Calculated results with some random noise added

Sc2O3 in Ia-3, Mg migration by the interstitial mechanism, bixbyite, charge +2
functional: approximate r²SCAN
remark: 1 of the search's elastic bands or relaxations gave no result, which could hide a lower path
migration barrier in all three dimensions: 1.33 eV

wurtzite BeO, Ca diffusing interstitially, +2 charge state
functional: approximate r²SCAN
remark: r2SCAN's barrier changed by +0.30 eV from the smaller supercell to the larger, so it may not be converged in the cell's size
migration energy barrier Em parallel to the (0 0 1) plane: 2.11 eV

zinc-blende AlAs, vacancy-assisted diffusion of substitutional Sb on As sites, -1 charge state
functional: approximate r²SCAN
migration barrier in all three dimensions: 2.89 eV

bcc Ta, O diffusing interstitially
functional: approximate r²SCAN
migration barrier in all three dimensions: 0.6 eV

β-Ga₂O₃, Ti diffusing interstitially, +4 charge state
functional: approximate HSE
energy barrier for migration along [0 0 1]: 0.83 eV

zinc-blende ZnSe, N diffusing interstitially, +1 charge state, unpaired electrons: 2
functional: approximate HSE
remark: If the spin changes on the way, to 0 unpaired electrons, the barrier in r2SCAN could be as low as 0.99 eV; If the spin changes on the way, to 0 unpaired electrons, the barrier in HSE06 could be as low as 1.06 eV; In r2SCAN, in the smaller cell, this record's own spin lies at only 0.99 eV at the highest saddle of the path with 0 unpaired electrons
migration barrier in all three dimensions: 1.17 eV

tetragonal SnO, Be diffusing interstitially, +2 charge state
functional: approximate r²SCAN
migration energy barrier Em parallel to the (0 0 1) plane: 1.18 eV

orthorhombic Si₂N₂O, vacancy-assisted diffusion of substitutional C on N sites, neutral
functional: approximate r²SCAN
energy barrier for migration along [0 0 1]: 4.88 eV

rock-salt TiC, vacancy-assisted diffusion of substitutional Ag on Ti sites
functional: approximate r²SCAN
remark: The search reached its limit of time before it had tried every likely hop, so a lower path is likelier than usual; The C atoms round a vacancy of Ti can bond to each other in many ways, of which a search meets only some
migration barrier in all three dimensions: 6.02 eV

zinc-blende CdTe, Cl diffusing interstitially, +1 charge state
functional: approximate r²SCAN
migration barrier in all three dimensions: 0.51 eV

zinc-blende InP, B diffusing interstitially, +1 charge state
functional: approximate HSE
migration barrier in all three dimensions: 1.24 eV

HfO2 in Pca21, Cu migration by the interstitial mechanism, polar orthorhombic, charge +2, unpaired electrons: 1
functional: approximate r²SCAN
energy barrier for migration along [0 0 1]: 1.84 eV

LiTaO3 in R3c, vanadium migration by the interstitial mechanism, rhombohedral, charge +5
functional: approximate HSE
remark: The lowest form's or the saddle's largest moves, in the smaller cell and then in HSE06, add up to over 0.8 Å, so HSE06's value is less sure
migration barrier in all three dimensions: 2.99 eV

rutile SnO₂, Br diffusing interstitially, -1 charge state
functional: approximate r²SCAN
remark: In r2SCAN a form with the displaced host atom further from the guest, or the host further rearranged, lies up to 0.5 eV below the lowest compact form
energy barrier for migration along [0 0 1]: 0.14 eV

orthorhombic YF₃, Co diffusing interstitially, +3 charge state
functional: approximate HSE
remark: At the highest saddle the closed shell isn't the lowest electronic state; If the spin changes on the way, to 4 unpaired electrons, the barrier in r2SCAN could be as low as 2.11 eV; If the spin changes on the way, to 4 unpaired electrons, the barrier in HSE06 could be as low as 1.87 eV; If the spin changes on the way, to 2 unpaired electrons, the barrier in r2SCAN in the smaller cell could be as low as 2.62 eV
energy barrier for migration along [0 1 0]: 3.47 eV

garnet Al₅Y₃O₁₂, Co diffusing interstitially, +3 charge state, unpaired electrons: 4
functional: approximate r²SCAN
migration barrier in all three dimensions: 0.65 eV

hexagonal La₂O₃, C diffusing interstitially, +4 charge state
functional: approximate r²SCAN
remark: The lowest form's or the saddle's largest moves, in the smaller cell and then in HSE06, add up to over 0.8 Å, so HSE06's value is less sure
migration energy barrier Em parallel to the (0 0 1) plane: 1.67 eV

α-quartz SiO₂, Br diffusing interstitially, +1 charge state
functional: approximate r²SCAN
energy barrier for migration along [0 0 1]: 0.68 eV

SiGe in F-43m, O migration by the interstitial mechanism, ordered zinc-blende, charge 0
functional: approximate r²SCAN
remark: The final single points moved r2SCAN's barrier by -0.16 eV, so it depends on the k-points, or on which electronic state a run finds
migration barrier in all three dimensions: 2.2 eV

bixbyite Y₂O₃, Ni diffusing interstitially, neutral
functional: approximate HSE
migration barrier in all three dimensions: 2.04 eV

HfSiO4 in I41/amd, La migration by the interstitial mechanism, zircon-type, charge +3
functional: approximate r²SCAN
energy barrier for migration along [0 0 1]: 2.05 eV

hexagonal BN, Cr diffusing interstitially, neutral
functional: approximate r²SCAN
remark: At the highest saddle the closed shell isn't the lowest electronic state; If the spin changes on the way, to 4 unpaired electrons, the barrier in r2SCAN could be as low as 0.35 eV; If the spin changes on the way, to 4 unpaired electrons, the barrier in HSE06 could be as low as 0.19 eV; If the spin changes on the way, to 2 unpaired electrons, the barrier in r2SCAN in the smaller cell could be as low as 1.31 eV
migration energy barrier Em parallel to the (0 0 1) plane: 2.07 eV

bixbyite In₂O₃, Fe diffusing interstitially, +3 charge state, unpaired electrons: 5
functional: approximate r²SCAN
migration barrier in all three dimensions: 1.34 eV

rhombohedral YOF, Ta diffusing interstitially, +5 charge state
functional: approximate HSE
remark: In r2SCAN a form with the displaced host atom further from the guest, or the host further rearranged, lies up to 0.3 eV below the lowest compact form; In r2SCAN the search met a form with two or more host atoms on other elements' sites, 3.6 eV under the path's top; The r2SCAN search in 96 sites also met a path whose top is at only about 2.0 eV
migration energy barrier Em parallel to the (0 0 1) plane: 3.23 eV